Approximate values: calculated results with some random noise added.

With approximate r²SCAN with HSE06 band edges, the electron barrier for SnP3 on β-Ga2O3(100) (remark: this method failed its lab check) is 0.5 eV.
Turning to Pb_Ge or Pb_Si at the Ge/Si(001) interface (0.84×10¹⁴/cm²), the approximate r2SCAN segregation energy (from the interior of Ge) amounts to -0.06 eV.
Next is wide sample 4 of Si0.5Ge0.5 contacted by amorphous Ti0.50(Si,Ge)0.50 with P substituted for Si at site 3 of plane 5 (coordination: 4 Si), where approximate r²SCAN (VASP, unrelaxed, cells: 2) puts the shift of the electron barrier at -0.37 eV.
With approximate HSE06 + SOC, the electron barrier from the first layer into the second for the interface of Si0.59375Ge0.40625 with Si on Si0.75Ge0.25(001) is about -0.14 eV.
